Properties predicted by machine learning for real and hypothetical materials.

Cu(111) on BaWO4(101) (scheelite structure)
functional: ML-r2SCAN+rVV10 with HSE06 band edges
Schottky barrier to the conduction band: 3.0 eV

Al(111) on LiCl(110) (rock salt structure)
functional: ML-r2SCAN+rVV10 with HSE06 band edges
Schottky barrier to the conduction band: 3.6 eV

Au (111) bonded to MgCO₃ (101̄4) (calcite structure)
functional: ML-r2SCAN+rVV10 with HSE06 band edges
Schottky barrier to the conduction band: 3.5 eV

Mo (110) bonded to GaN (112̄0) (wurtzite structure)
functional: ML-r2SCAN+rVV10 with HSE06 band edges
Schottky barrier to the conduction band: 1.0 eV

V (110) bonded to SrMoO₄ (001) (scheelite structure)
functional: ML-r2SCAN+rVV10 with HSE06 band edges
Schottky barrier to the conduction band: 0.7 eV

W(110) on TeO2(101) (paratellurite structure)
functional: ML-r2SCAN+rVV10 with HSE06 band edges
Schottky barrier to the conduction band: 1.9 eV

Ir (111) bonded to PbF₂ (110) (fluorite structure)
functional: ML-r2SCAN+rVV10 with HSE06 band edges
Schottky barrier to the conduction band: 2.9 eV

La (111) bonded to PbF₂ (111) (fluorite structure)
functional: ML-r2SCAN+rVV10 with HSE06 band edges
Schottky barrier to the conduction band: 1.6 eV

TiN (001) bonded to Sr-terminated SrSnO₃ (010) (orthorhombic perovskite structure)
functional: ML-r2SCAN+rVV10 with HSE06 band edges
Schottky barrier to the conduction band: -0.4 eV

Cu (001) bonded to ZrO₂ (210) (polar orthorhombic hafnia structure)
functional: ML-r2SCAN+rVV10 with HSE06 band edges
Schottky barrier to the conduction band: 2.0 eV

Au (111) bonded to La-terminated La₂SiO₅ (010) (X1 oxyorthosilicate structure)
functional: ML-r2SCAN+rVV10 with HSE06 band edges
Schottky barrier to the conduction band: 3.4 eV

Cd (0001) bonded to Y₂Si₂O₇ (110) (thortveitite structure)
functional: ML-r2SCAN+rVV10 with HSE06 band edges
Schottky barrier to the conduction band: 2.4 eV

Re(0001) on KBr(110) (rock salt structure)
functional: ML-r2SCAN+rVV10 with HSE06 band edges
Schottky barrier to the conduction band: 2.1 eV

Al (111) bonded to PbWO₄ (101) (scheelite structure)
functional: ML-r2SCAN+rVV10 with HSE06 band edges
Schottky barrier to the conduction band: 1.3 eV

CuPd (110) bonded to KCl (001) (rock salt structure)
functional: ML-r2SCAN+rVV10 with HSE06 band edges
Schottky barrier to the conduction band: 2.9 eV

Ce(001) on ZrO2(−111) (baddeleyite structure)
functional: ML-r2SCAN+rVV10 with HSE06 band edges
Schottky barrier to the conduction band: 0.9 eV

Bi (0001) bonded to SiO₂ (001) (α-cristobalite structure)
functional: ML-r2SCAN+rVV10 with HSE06 band edges
Schottky barrier to the conduction band: 3.0 eV

Cu (111) bonded to Ga₂O₃ (011̄2) (corundum structure)
functional: ML-r2SCAN+rVV10 with HSE06 band edges
Schottky barrier to the conduction band: 1.4 eV

Al₃Sc (111) bonded to In₂O₃ (110) (bixbyite structure)
functional: ML-r2SCAN+rVV10 with HSE06 band edges
Schottky barrier to the conduction band: -0.5 eV

Zn (0001) bonded to LaOCl (001) (matlockite structure)
functional: ML-r2SCAN+rVV10 with HSE06 band edges
Schottky barrier to the conduction band: 1.7 eV

NiAl(110) on Ta2O5(111) (B-type pentoxide structure)
functional: ML-r2SCAN+rVV10 with HSE06 band edges
Schottky barrier to the conduction band: 0.9 eV

Ir (111) bonded to Mg-terminated KMgF₃ (001) (cubic perovskite structure)
functional: ML-r2SCAN+rVV10 with HSE06 band edges
Schottky barrier to the conduction band: 5.4 eV

Fe (110) bonded to ZrO₂ (210) (polar orthorhombic hafnia structure)
functional: ML-r2SCAN+rVV10 with HSE06 band edges
Schottky barrier to the conduction band: 1.7 eV

Ni (001) bonded to V₂O₅ (001) (shcherbinaite structure)
functional: ML-r2SCAN+rVV10 with HSE06 band edges
Schottky barrier to the conduction band: 0.5 eV

Ir (111) bonded to SrO-terminated SrTiO₃ (001) (cubic perovskite structure)
functional: ML-r2SCAN+rVV10 with HSE06 band edges
Schottky barrier to the conduction band: 1.8 eV

Rh (111) bonded to LaInO₃ (100) (orthorhombic perovskite structure)
functional: ML-r2SCAN+rVV10 with HSE06 band edges
Schottky barrier to the conduction band: 1.8 eV

Cu(001) on Li2CO3(001) (zabuyelite structure)
functional: ML-r2SCAN+rVV10 with HSE06 band edges
Schottky barrier to the conduction band: 3.7 eV

TiN (001) bonded to In₂O₃ (011̄2) (corundum structure)
functional: ML-r2SCAN+rVV10 with HSE06 band edges
Schottky barrier to the conduction band: -0.7 eV

Ni (001) bonded to MgO (001) (rock salt structure)
functional: ML-r2SCAN+rVV10 with HSE06 band edges
Schottky barrier to the conduction band: 3.4 eV

Al (001) bonded to BaO-terminated BaSnO₃ (001) (cubic perovskite structure)
functional: ML-r2SCAN+rVV10 with HSE06 band edges
Schottky barrier to the conduction band: -0.7 eV

Ni (111) bonded to CeO₂ (110) (fluorite structure)
functional: ML-r2SCAN+rVV10 with HSE06 band edges
Schottky barrier to the conduction band: 0.9 eV

Co (0001) bonded to C (001) (diamond structure)
functional: ML-r2SCAN+rVV10 with HSE06 band edges
Schottky barrier to the conduction band: 4.4 eV